Surrogate-model predictions

FeAs₂(101) (Pnnm) covered by Ba₂PbO₄(001) (I4/mmm) | ML-predicted r²SCAN+rVV10 | work of separation 1.29 J/m²